Approximate values: calculated results with some random noise added.

For the transition level (2+/0) above E_v of Zr on Si's site next to a vacancy of O in α-quartz SiO2 (P3221) (remark: Zr_Si–v_O(+2) may not be converged), approximate r2SCAN yields 2.31 eV.
The solute–vacancy pair binding energy (negative = repulsive) for vacancy-assisted diffusion of substitutional rhenium on tungsten sites in bcc W (remark: The final single points moved r2SCAN's barrier by +0.27 eV, so it depends on the k-points, or on which electronic state a run finds), according to approximate r2SCAN, is about 0.12 eV.
What does approximate HSE06 give for the donor level (+/0) below E_c of a pair made of a copper atom occupying a zinc lattice site and lithium in an interstitial position (Cu_{Zn}–Li_{i}) in wurtzite OZn (P6_3mc)? 0.42 eV.
System: the tetragonal Y2BiO2(103)/hexagonal BN(0001) interface (remark: this method failed a lab check: work of separation); functional: approximate r2SCAN+rVV10; work of separation (WoS): about 0.19 J m-2.
The predicted electron barrier height shift for In substituting for Ge in plane 3 (site 4, 2 Ge and 2 Si neighbors) at the a-Ti0.50(Si,Ge)0.50/Si0.5Ge0.5 interface, sample 9, using approximate r2SCAN (Ansatz, unrelaxed, spin orbit: False), is about 0.64 eV.
For the migration energy in the (0 0 1) plane of migration of the silicon interstitial in tetragonal OSn (charge state +2) (remark: r2SCAN's barrier changed by +0.76 eV from the smaller supercell to the larger, so it may not be converged in the cell's size; The r2SCAN search in 216 sites also met a path whose top is at only about 1.3 eV), approximate r2SCAN yields about 1.80 eV.
Turning to C on N's site next to a vacancy of N in BN (F-43m) (remark: C_N–v_N can rearrange into a lower defect), the approximate PBE0 donor level (+/0) above E_v amounts to 1.94 eV.
In the approximate HSE06 description of B on Si's site next to B on Si's site in 3C-SiC (F-43m), the pairing energy (neutral defects, positive = bound) is about 1.14 eV.
According to approximate HSE06 + spin-orbit coupling, the segregation energy E_seg from the bulk for Ga_Si in the film at the a-Ti0.33Si0.67/Si interface (sample 4, site 1, neighbors: 4 Si) equals about -1.16 eV.
System: vacancy-assisted diffusion of substitutional tungsten on silver sites in fcc Ag (remark: The lowest form has the vacancy as far from the guest as the definition allows, so they may repel, and be kept together only by the definition); functional: approximate r2SCAN; highest solute-jump saddle-point energy E_sp: 1.23 eV.
Within the approximate HSE06 approximation, the dopant energy at the interface relative to that in bulk In0.5Ga0.5As for scandium sitting on gallium or indium sites where the In0.5Ga0.5As layer meets the underlying InP(001) (areal density 1.43 × 10¹⁴ cm⁻²) takes the value about -0.27 eV.
Note on a pair made of a carbon atom occupying a nitrogen lattice site and antisite silicon on the nitrogen sublattice (C_{N}–Si_{N}) in β-N4Si3: transition level (0/2-) above E_v with approximate HSE06 is 4.7 eV.
At the approximate HSE06 level, the migration barrier in all three dimensions for migration of the lithium interstitial in rhombohedral AlLaO3 (charge state +1) is about 0.82 eV.
With the approximate r2SCAN functional, the E_seg at the most stable site for Pt with F in solid solution (600 K) works out to about -0.65 eV.
Within the approximate HSE06 approximation, the dopant energy at the interface relative to that in bulk GaAs for indium sitting on aluminum or gallium sites where the Al0.5Ga0.5As layer meets the underlying GaAs(001) (areal density 1.56 × 10¹⁴ cm⁻²) takes the value -0.07 eV.
